Estimates for ideal, clean interfaces

trigonal BaMg2P2(0001)/monoclinic BiVO4(010)
functional: estimated r²SCAN+rVV10
ideal work of separation (W_sep): 1.23 J m-2

Sc(0001) on a rock salt-type ZrN(110) substrate
functional: estimated r²SCAN+rVV10
remark: this method has passed no lab check, and failed one on pairs that react
separation work: 3.71 J m-2

orthorhombic CaTi2O4(010)/monoclinic Ni3Sn4(001)
functional: estimated r²SCAN+rVV10
ideal work of separation (W_sep): 1.6 J m-2

hexagonal Zr5Al3C(10-11)/rhombohedral RbSmS2(10-14)
functional: estimated r²SCAN+rVV10
remark: this method failed a lab check: work of separation
ideal work of separation (W_sep): 1.59 J m-2

orthorhombic Rb2P3(111)/cubic ZnGa2O4(100)
functional: estimated r²SCAN+rVV10
ideal work of separation (W_sep): 1.06 J m-2

R-3m As(0001) on R-3 NiTiO3(0001)
functional: estimated r²SCAN+rVV10
remark: this method failed a lab check: work of separation
ideal work of separation (W_sep): 0.68 J m-2

cubic PtAl(100)/fcc Cu(100)
functional: estimated r²SCAN+rVV10
ideal work of separation (W_sep): 3.25 J m-2

antifluorite Rh2P(110)/tetragonal Ni3P(110)
functional: estimated r²SCAN+rVV10
ideal work of separation (W_sep): 2.71 J m-2

tetragonal CuAu(101)/cubic GaN(100)
functional: estimated r²SCAN+rVV10
remark: this method failed a lab check: work of separation
ideal work of separation (W_sep): 2.93 J m-2

AgMg(110) on a wurtzite-type BeO(10−10) substrate
functional: estimated r²SCAN+rVV10
remark: this method failed a lab check: a work of adhesion's change between two substrates
separation work: 0.95 J m-2

orthorhombic WP2(010)/rhombohedral double perovskite Ba2BiSbO6(10-11)
functional: estimated r²SCAN+rVV10
remark: this method failed a lab check: work of separation
ideal work of separation (W_sep): 0.51 J m-2

Fm-3m NbC(100) on I4/mcm SrS2(001)
functional: estimated r²SCAN+rVV10
remark: this method failed a lab check: work of separation
ideal work of separation (W_sep): 1.58 J m-2